# Learned estimates of DFT results for materials that may not exist (not calculations)

an ML model of the study of a defect (r2SCAN, against HSE06's band edges) gives Ti on Cu's site in Cu2ZnGeTeS3 (space group Cm) (remark: further charges may be stable) a defect's formation energy in mid-gap, under the growth that favours it of 2.64 eV. ML-r2SCAN with HSE06 band edges predicts that Sn vacancy in Be2Sn2Sb3P (space group C2) (in the growth that favours it most) (remark: further charges may be stable) has a formation energy with Fermi level in mid gap of 1.67 eV. ML-r2SCAN+rVV10 with HSE06 band edges predicts that Cl substituting for S in tetragonal barium trisulfide (BaS₃) (space group P-42₁m) (growth conditions most conducive to defect formation) (remark: further charges may be stable) has a formation energy with Fermi level in mid gap of 1.05 eV. ML-r2SCAN+rVV10 with HSE06 band edges gives Se substituting for As in rhombohedral Ba₃Al₃As₅ (space group R-3c) (growth conditions most conducive to defect formation) (remark: further charges may be stable) a formation energy with Fermi level in mid gap of 0.68 eV. an ML model of the study of a defect (r2SCAN, against HSE06's band edges) gives the O vacancy in tetragonal magnesium orthotitanate (Mg₂TiO₄) (space group P4₁22) (remark: further charges may be stable) a defect's formation energy in mid-gap, under the growth that favours it of -0.62 eV. ML-r2SCAN+rVV10 with HSE06 band edges predicts that Br substituting for Se in monoclinic Sr₂Pd₂Se₅ (space group P2₁/c) (growth conditions most conducive to defect formation) (remark: further charges may be stable) has a formation energy with Fermi level in mid gap of 0.88 eV. ML-r2SCAN with HSE06 band edges gives In substituting for Zn in zinc rhodium oxide spinel (growth conditions most conducive to defect formation) (remark: further charges may be stable) a formation energy with Fermi level in mid gap of 1.00 eV. ML-r2SCAN with HSE06 band edges gives Ag on the Y site in orthorhombic YAgSe₂ (space group P2₁2₁2₁) (growth conditions most conducive to defect formation) (remark: further charges may be stable) a formation energy with Fermi level in mid gap of -0.10 eV. ML-r2SCAN+rVV10 with HSE06 band edges predicts that an I interstitial defect in orthorhombic MgSnAsP (space group I2₁2₁2₁) (growth conditions most conducive to defect formation) (remark: further charges may be stable) has a formation energy with Fermi level in mid gap of 3.53 eV. an ML model of the study of a defect (r2SCAN, against HSE06's band edges) gives a Na interstitial defect in tetragonal MgGa₂GeN₄ (space group I-42m) (remark: further charges may be stable) a defect's formation energy in mid-gap, under the growth that favours it of 3.93 eV. ML-r2SCAN with HSE06 band edges predicts that Mn substituting for P in cubic aluminum phosphide (AlP) (space group F-43m) (growth conditions most conducive to defect formation) (remark: further charges may be stable) has a formation energy with Fermi level in mid gap of 2.47 eV. ML-r2SCAN with HSE06 band edges predicts that the Al vacancy in cubic In₃AlAs₄ (space group P-43m) (growth conditions most conducive to defect formation) (remark: further charges may be stable) has a formation energy with Fermi level in mid gap of 2.55 eV. ML-r2SCAN with HSE06 band edges gives S substituting for N in monoclinic Al₇BN₈ (space group Cm) (growth conditions most conducive to defect formation) (remark: further charges may be stable) a formation energy with Fermi level in mid gap of 0.72 eV. ML-r2SCAN+rVV10 with HSE06 band edges gives Se on the K site in monoclinic K₂CdSnTeSeS₂ (space group Cm) (growth conditions most conducive to defect formation) (remark: further charges may be stable) a formation energy with Fermi level in mid gap of 1.35 eV. ML-r2SCAN with HSE06 band edges gives the P vacancy in trigonal Fr₃La(PO₄)₂ (space group P-3m1) (growth conditions most conducive to defect formation) (remark: further charges may be stable) a formation energy with Fermi level in mid gap of 4.05 eV. an ML model of the study of a defect (r2SCAN, against HSE06's band edges) predicts that a Na interstitial defect in hexagonal barium oxide (BaO) (space group P6₃/mmc) (remark: further charges may be stable) has a defect's formation energy in mid-gap, under the growth that favours it of 1.67 eV. ML-r2SCAN with HSE06 band edges gives Nb substituting for Mg in tetragonal MgGeTeO₆ (space group P4₂nm) (growth conditions most conducive to defect formation) (remark: further charges may be stable) a formation energy with Fermi level in mid gap of 0.39 eV. ML-r2SCAN with HSE06 band edges gives Dy substituting for Y in orthorhombic yttrium fluoride (YF₃) (space group Pnma) (growth conditions most conducive to defect formation) (remark: further charges may be stable) a formation energy with Fermi level in mid gap of 0.00 eV. ML-r2SCAN with HSE06 band edges gives Si substituting for Ga in monoclinic Ga₄GeO₈ (space group C2/m) (growth conditions most conducive to defect formation) (remark: further charges may be stable) a formation energy with Fermi level in mid gap of -0.74 eV. ML-r2SCAN with HSE06 band edges predicts that the Sr vacancy in monoclinic Sr₂Bi₂O₅ (space group P2₁/c) (growth conditions most conducive to defect formation) (remark: further charges may be stable) has a formation energy with Fermi level in mid gap of 1.30 eV. ML-r2SCAN+rVV10 with HSE06 band edges predicts that Zn substituting for In in tetragonal Ba₄In₂Te₂Se₅ (space group P4/mbm) (growth conditions most conducive to defect formation) (remark: further charges may be stable) has a formation energy with Fermi level in mid gap of -0.07 eV. ML-r2SCAN with HSE06 band edges predicts that Al substituting for Ti in triclinic Bi₆Ti₃WO₁₈ (space group P1) (growth conditions most conducive to defect formation) (remark: further charges may be stable) has a formation energy with Fermi level in mid gap of 0.24 eV. ML-r2SCAN with HSE06 band edges predicts that F substituting for O in orthorhombic Al₄ZnO₇ (space group Pmn2₁) (growth conditions most conducive to defect formation) (remark: further charges may be stable) has a formation energy with Fermi level in mid gap of 0.03 eV. an ML model of the study of a defect (r2SCAN, against HSE06's band edges) predicts that a Mg interstitial defect in tetragonal lanthanum(III) selenide (La₂Se₃) (space group P4/n) (remark: further charges may be stable) has a defect's formation energy in mid-gap, under the growth that favours it of -0.25 eV.